Neural-network predictions for possibly hypothetical materials:

BaSrMgSi [P3m1] by ML-r2SCAN => bare intraband plasma frequency ħω_p 1.39 eV
Ni$_{5}$Pd [P$\bar{6}$2m] by ML-r2SCAN => bare intraband plasma frequency ħω_p 6.18 eV
PtAl$_{3}$ [C2/m] by ML-r2SCAN => bare intraband plasma frequency ħω_p 4.91 eV
Sc$_{2}$Fe$_{3}$Ni$_{22}$GeB$_{6}$ [Immm] by ML-r2SCAN => bare intraband plasma frequency ħω_p 2.35 eV